Estimates for ideal, clean interfaces

- R-3c Zr3O(0001) on an Im-3m tantalum(110) substrate: ML-predicted r2SCAN+rVV10 work of interfacial separation 4.57 J m-2
- niobium disilicide (0001) covered by nickel monoaluminide (110): ML-predicted r2SCAN+rVV10 (remark: this method has passed no lab check, and failed one on pairs that react) work of separation (WoS) 3.46 J m-2